Learned estimates of DFT results for possibly hypothetical materials (not simulated directly).

CsK2Cd2Cl7 (I4/mmm, #139) by ML-r2SCAN+SOC => valence spin splitting coefficient α 0.0000 eV Å
SrSc5Al4Ge2Pt6 (P42mc) by ML-DFT (r2SCAN) => Debye temperature 298 K
Na3Ra2NbN4 (C2/c, #15) by ML-DFT (r2SCAN) => refractive index 2.26
YBiO2Te (P2_1, #4) by ML-DFT (r2SCAN) => electronic polarisability 17.5 Å³ per formula unit
sodium cobalt oxide (C2/c, #15) by ML-DFT (r2SCAN) => estimated band gap with spin-orbit coupling 1.20 eV
Pd22H24N6S12Zn2 (P-1) by ML-r2SCAN+rVV10 shifted to the HSE06 gap => birefringence at 589 nm 0.71
Sr2NiSi (R3m, #160) by ML-r2SCAN+rVV10 => resistivity times mean free path 19.2 ×10⁻¹⁶ Ω m²
CuAlSeS (I212121), Cu vacancy by ML-DD-RSH-CAM (remark: further charges may be stable) => transition level below conduction band (0/-1) 2.63 eV
BaCaP4O12 (P21/c) by ML-DFT (r2SCAN) => electron density of states mass 0.52 m_e
Ba2ScAlS5 (Cmc2_1, #36) by ML-r2SCAN and r2SCAN+rVV10 => electronic polarisability 30.7 Å³ per formula unit
Bi2S2Se (R-3m), at 300 K by ML-r2SCAN+rVV10 => tunnelling percent of conductivity 6.6
AlInRh2N4 (P21) by ML-DFT (r2SCAN) => highest phonon frequency 772 cm-1
GdYO2S (P3m1) by ML-r2SCAN shifted to the HSE06 gap => refractive index at long wavelengths 2.16
InMoIrO6 (P-31c, #163) by ML-r2SCAN shifted to the HSE06 gap => refractive index at 589 nm (along c) 2.51
Mg2In3Ge4As2Pd (I-4, #82) by ML-DFT (r2SCAN) => elastic constant (C44) 25.2 GPa
Ta12SnGe2Se3N6 (P-6m2, #187) by ML-DFT (r2SCAN) => transverse sound speed 2.57 km/s
Ba2OSe (Pmn2_1, #31) by ML-r2SCAN+rVV10 and r2SCAN => largest shear thickness coupling k2 10.1 %
Ti2GaAs3 (P-4m2) by ML-DFT (r2SCAN) => cohesive energy with spin-orbit coupling 4.16 eV/atom
Lu3Ti11As3CO10 (P-3, #147) by ML-DFT (r2SCAN) => vibrational free energy (200 K) 44.8 meV/atom
Sn5Sb6 (Cmmm, #65) by ML-DFT (r2SCAN) => states at Fermi level 0.434 per eV per atom
Hf2MoAg (Fm-3m, #225) by ML-DFT (r2SCAN) => mean interband ε2 from 800 to 2500 nm 38.7
YAuV10 (Pmmm, #47) by ML-DFT (r2SCAN) => interband ε2 (3 eV) 20.6
MnIn2Cr2O6 (C2/m, #12) by ML-DFT (r2SCAN) => hydrostatic bulk modulus 152 GPa
Ca6Y2Mg3P4Rh9 (I-42m, #121) by ML-DFT (r2SCAN) => interband ε2 (3 eV) 9.7